Approximate values from a learned model (not simulated directly).

Calculations on orthorhombic InGeSiP in Pmc21, orthorhombic with ML-r²SCAN+rVV10 yield a B_0 of 77 GPa.
Calculations on tetragonal Zn6Al4Ca in P4/mmm, tetragonal with ML-r2SCAN meta-GGA yield a B_0 of 75 GPa.
Calculations on orthorhombic Pt2Se in Pmmn, orthorhombic with ML-r²SCAN+D4 yield a B_0 of 110 GPa.
Calculations on monoclinic ZnCu4O3 in C2, monoclinic with ML-r2SCAN meta-GGA yield a B_0 of 82 GPa.
Calculations on monoclinic C9H6CoN6O2 in C2/m, monoclinic with ML-r²SCAN+rVV10 yield a B_0 of 22 GPa.
Calculations on trigonal BiSb2TeAsO10 in P312, trigonal with ML-r²SCAN+rVV10 yield a B_0 of 141 GPa.
With ML-r2SCAN meta-GGA, we obtain for orthorhombic Ni2Y5La4P2Br5 in Amm2, orthorhombic a B_0 of 52 GPa.
Calculations on tetragonal Os3Zn4Sc6Hf11 in P4/nmm, tetragonal with ML-r2SCAN meta-GGA yield a B_0 of 109 GPa.
With ML-r²SCAN+rVV10, we obtain for tetragonal BiPd8S in I4/mmm, tetragonal a B_0 of 158 GPa.
Calculations on trigonal VZnTeO6 in P3, trigonal with ML-r2SCAN meta-GGA yield a B_0 of 142 GPa.
With ML-r2SCAN meta-GGA, we obtain for Sc10Y2Co7B16 in P6/mmm a B_0 of 149 GPa.
With ML-r2SCAN meta-GGA, we obtain for monoclinic CuCoTi2 in C2, monoclinic a B_0 of 147 GPa.
With ML-r2SCAN meta-GGA, we obtain for hexagonal Al2Pd3Ba3 in P-62m, hexagonal a B_0 of 39 GPa.
With ML-DFT (PBEsol), we obtain for Zn6Ni6Ge7Pt3 in Cm a B_0 of 145 GPa.
With ML-r2SCAN meta-GGA, we obtain for orthorhombic InIrRh2Y4 in Cmmm, orthorhombic a B_0 of 101 GPa.
Calculations on triclinic TiGeO2 in P-1, triclinic with ML-r²SCAN+U yield a B_0 of 109 GPa.
Calculations on trigonal Au9ZrY2Ca4Ba2 in P3, trigonal with ML-r2SCAN meta-GGA yield a B_0 of 55 GPa.
With ML-r2SCAN meta-GGA, we obtain for orthorhombic La2Al6Ni2AsAu in Pnma, orthorhombic a B_0 of 101 GPa.
Calculations on rhombohedral Pd3Ti3Ca2Sr4O18 in R-3, rhombohedral with ML-r2SCAN meta-GGA yield a B_0 of 174 GPa.
Calculations on monoclinic ZrK2TeO6 in P21/c, monoclinic with ML-r²SCAN+rVV10 yield a B_0 of 157 GPa.
With ML-r2SCAN meta-GGA, we obtain for SrCu2Si2 in F-43m a B_0 of 84 GPa.
With ML-r2SCAN meta-GGA, we obtain for cubic Pt4MgPr in F-43m, cubic a B_0 of 165 GPa.
With ML-r2SCAN meta-GGA, we obtain for Be3InZrS2 in R-3m a B_0 of 79 GPa.
With ML-r2SCAN meta-GGA, we obtain for orthorhombic Ga5Pt2Ca in Immm, orthorhombic a B_0 of 92 GPa.